Rough figures, taken from calculations and perturbed at random

Crystal & Space group & Case & Functional & Remark & Result \\
\hline
monoclinic ZrO2 & P21/c & Y at a site normally held by Zr paired with the O vacancy at nearest-neighbour distance & approximate HSE06 & - & transition level above valence band (+1/0) 3.72 eV \\
monoclinic HfO2 & P21/c & C_O-Ta_Hf complex & approximate HSE06 & - & -1/-2 thermodynamic level below the CBM 0.47 eV \\
crystalline InGaZnO4, with Ga and Zn ordered in rows & - & N replacing an O atom & approximate HSE06 & N_O(+5) may not be converged; N_O(+4) may not be converged & transition level above valence band (+5/+4) -0.02 eV \\
wurtzite GaN & - & In on Ga's site next to P on N's site & approximate HSE06 & - & transition level above valence band (+2/+1) -0.24 eV \\
β-Si3N4 & - & vacancy on the Si site paired with an O_i interstitial & approximate HSE06 & v_Si–O_i(0) can rearrange into a lower defect; v_Si–O_i can rearrange into a lower defect; v_Si can rearrange into a lower defect & complex binding energy for total charge 0 2.91 eV \\
GaP & F-43m & Li migration by the interstitial mechanism, zinc-blende, charge +1 & approximate HSE06 & - & hopping barrier for long-range diffusion (in all three dimensions) 0.16 eV \\
bixbyite In2O3 & - & complex of the O vacancy and the H_i defect at nearest-neighbour separation & approximate HSE06 & - & binding energy when E_F lies at mid-gap -0.48 eV \\
rhombohedral LaAlO3 & - & N on O's site next to a vacancy of Al & approximate HSE06 & - & +1/-3 ionization level above the VBM 2.79 eV \\
α-Al2O3 & - & Y_Al substitutional defect directly beside a single N atom replacing O & approximate HSE06 & the host may rearrange around N_O–Y_Al(+3) & E(+3/+1) − E_VBM 0.64 eV \\
β-Ga2O3 & - & nearest-neighbor pair of nitrogen at an oxygen site and indium at a gallium site & approximate HSE06 & In_Ga–N_O(+4) can rearrange into a lower defect; In_Ga–N_O(+4) has rearranged away from the named sites; In_Ga–N_O(+4) may not be converged; the host may rearrange around In_Ga–N_O(+4) & energy lowering upon pairing, In_Ga(0) + N_O(+4) → In_Ga–N_O(+4) -1.99 eV \\
germanium & - & complex of the Bi-on-Ge substitution and a single C atom replacing Ge at nearest-neighbour separation & approximate HSE06 & - & binding energy (positive if they attract) (Bi_Ge(+1) + C_Ge(0) + 2 e⁻ → Bi_Ge–C_Ge(-1)) -0.07 eV \\
h-BN & - & Al occupying one B site next to substitutional C on the N site & approximate HSE06 & - & +1/0 thermodynamic level (from VBM) 1 eV \\
HfZrO4 & Pc & N_O-Sc_Hf pair, an ordered alloy & approximate HSE06 & the host may rearrange around N_O–Sc_Hf(+4); the host may rearrange around N_O(+5); N_O(+5) may not be converged & energy released by the reaction N_O(+5) + Sc_Hf(-1) → N_O–Sc_Hf(+4) 1.54 eV \\
4H-SiC & P63mc & interstitial F beside an Al atom occupying a Si site & approximate HSE06 & - & binding energy (positive if they attract) (Fermi level at the conduction band's bottom) -0.05 eV \\
silicon & - & Te on Si's site next to interstitial H & approximate HSE06 & - & neutral-state association energy 2.01 eV \\
hexagonal La2O3 & - & germanium substituting for lanthanum paired with substitutional zirconium on the lanthanum sublattice & approximate HSE06 & the host may rearrange around Ge_La–Zr_La(+3) & binding energy at E_F = the host's own trapped hole's level 0.41 eV \\
α-quartz SiO2 & - & single As atom replacing Si as a nearest neighbour of substitutional N on the O site & approximate HSE06 & the host may rearrange around As_Si–N_O(-2) & 0/-2 transition level relative to the CBM (downward) 1.82 eV \\
bixbyite Y2O3 & - & first-neighbour pair formed by interstitial O and the Al-on-Y substitution & approximate HSE06 & - & binding energy (attraction positive) for Al_Y(0) + O_i(-2) → Al_Y–O_i(-2) 0.68 eV \\